Compound & Symmetry & Method & Remark & Result \\
\hline
Cu$_2$SnGeTe$_4$ & R3, #146 & ML-r²SCAN+rVV10 & - & estimated band gap 0.03 eV \\
Zr3Nb on amorphous Al2O3 with 7 O/nm² between them & - & ML-r²SCAN & a learned potential made the glass; this method failed a lab check & effective work function 3.52 eV \\
Cr$_2$O$_3$(0001) grown on HfS$_2$(0001) & - & ML-r²SCAN+rVV10 with HSE06 band edges & - & valence offset (film less substrate) -0.03 eV \\
LaYIn$_2$O$_6$ & P31m, #157 & ML-r²SCAN+rVV10 & - & bulk modulus 154 GPa \\